Approximate values from a learned model for materials that may not exist (not simulated directly)

Q: What does ML-r²SCAN give for non-crystalline Co-Ni-Nb-Si (25 at.% Ni, 13 at.% Nb and 9 at.% Si, balance Co) (remark: a learned potential made the glass)?
A: The mass density is 8.56 g/cc.

Task: estimate the ML-r2SCAN+rVV10 result for a Fm-3m BaF2 (111)/Pm-3m YMg (110) junction (remark: this method failed a lab check).
Answer: work of separation per unit area 0.98 J/m^2

Task: estimate the ML-HSE06 result for the (110) surface of orthorhombic BaY2TiO6 [Cmc21, orthorhombic] (from the bulk band edges).
Answer: ionisation energy 6.00 eV

Q: What does ML-DD-RSH-CAM give for Ge on As's site in ZnAs [Pbca] (remark: further charges may be stable)?
A: The (0/-) thermodynamic transition level above the valence band edge is 0.00 eV.

Task: estimate the ML-r²SCAN result for a neutral oxygen vacancy in tetragonal Li2YAsO [P4/mmm, tetragonal] (oxygen-rich environment).
Answer: E_form 6.95 eV

Q: What does an ML model of a dielectric-dependent hybrid + spin-orbit coupling give for the PbTi0.5Sn0.5O3/Sr0.5Ba0.5TiO3 heterojunction, (001) orientation, at the in-plane lattice constant of LaAl0.25In0.75O3 (remark: this method failed a lab check)?
A: The valence band offset (first layer relative to the second layer) is 0.38 eV.

Task: estimate the ML-r²SCAN result for tetragonal Cs2AlGaH2O3 [P4/nmm, tetragonal].
Answer: electron effective mass m* 0.56 mₑ

Task: estimate the ML-r²SCAN result for the (111) surface of ZnGa2S4 [Fddd].
Answer: surface energy per unit area 0.49 J/m^2

Q: What does ML-r²SCAN give for the amorphous SiO2/HfO2 interface modified by an oxide layer of 75 at.% Ag and 25 at.% Sc on a cation basis (remark: a learned potential made the glass; this method failed a lab check; the HfO2 is largely crystalline)?
A: The ΔVt is -0.853 V.

Task: estimate the ML-r²SCAN result for ZrNi2S4 [I41/a] (remark: without LO-TO splitting).
Answer: highest Γ-point phonon frequency 393 cm⁻¹

Q: What does ML-r²SCAN give for the (132) surface of orthorhombic Na2CuSb [Cmcm, orthorhombic]?
A: The DFT-r2SCAN adsorption energy of atomic hydrogen is 0.38 eV.

Task: estimate the ML-r²SCAN result for LiV2Se4 [C2/m].
Answer: predicted E_gap 0.00 eV

Q: What does ML-r2SCAN with HSE06 band edges give for an ErAu/3C-SiC (100) Schottky contact (remark: this method failed a lab check; 4f levels left out)?
A: The Schottky barrier Φ_n is 0.43 eV.

Q: What does ML-r²SCAN give for trigonal NiIrRh3W4 [P31, trigonal]?
A: The plasma frequency is 3.75 eV.

Task: estimate the ML-r²SCAN result for monoclinic Si3Hg2Sb2Mo3O22 [Cc, monoclinic].
Answer: formation energy -1.96 eV per atom

Q: What does ML-r2SCAN, from the Fermi surface give for La3Au5 [Fdd2]?
A: The ⟨ω_p⟩ is 2.63 eV.